YB₆ (111) (Pm-3m) on Rh (111) (Fm-3m) by ML-r2SCAN+rVV10 (remark: this method failed a lab check) => work of separation W_sep 3.8 J m⁻²
Co (0001) (P6₃/mmc) on InNbO₄ (010) (P2/c) by ML-r2SCAN+rVV10 (remark: this method failed a lab check) => work of separation W_sep 1.6 J m⁻²
LaRh₂ (100) (Fd-3m) on Ca₂V₂O₇ (100) (P-1) by ML-r2SCAN+rVV10 (remark: this method failed a lab check) => work of separation W_sep 1.7 J m⁻²
Mg₃P₂ (110) (Ia-3) on SrZnF₄ (001) (I4₁/a) by ML-r2SCAN+rVV10 (remark: this method failed a lab check) => work of separation W_sep 1.3 J m⁻²
InGaAs₂ (100) (P-4m2) [zincblende (110)] on Si (110) (Fd-3m), coincidence cell 2 by ML-r2SCAN+rVV10 (remark: this method failed a lab check) => work of separation W_sep 2.1 J m⁻²
KNdS₂ (10-14) (R-3m) on CaO (100) (Fm-3m) by ML-r2SCAN+rVV10 (remark: this method failed a lab check) => work of separation W_sep 0.6 J m⁻²
Cmcm NiB(110) on Cmcm DyCl3(001), fit 2 by ML-r2SCAN+rVV10 (remark: this method failed a lab check) => work of separation W_sep 0.4 J m⁻²
ScF₃ (100) (Pm-3m) on PbTi₃O₇ (100) (P2₁/m), coincidence cell 3 by ML-r2SCAN+rVV10 (remark: this method failed a lab check) => work of separation W_sep 0.7 J m⁻²
Co (100) (Fm-3m) on Ba₃In₂O₆ (001) (I4/mmm) by ML-r2SCAN+rVV10 (remark: this method failed a lab check) => work of separation W_sep 1.3 J m⁻²
Ru₂Si (001) (Pnma) on Ge₄As₂Te₇ (0001) (R-3m) by ML-r2SCAN+rVV10 (remark: this method failed a lab check) => work of separation W_sep 1.7 J m⁻²
AuSn (10-11) (P6₃/mmc) on PrNbO₄ (110) (C2/c), coincidence cell 2 by ML-r2SCAN+rVV10 (remark: this method failed a lab check) => work of separation W_sep 0.8 J m⁻²
LaRu₂ (111) (Fd-3m) on Ba₂SnO₄ (001) (I4/mmm) by ML-r2SCAN+rVV10 (remark: this method failed a lab check) => work of separation W_sep 1.2 J m⁻²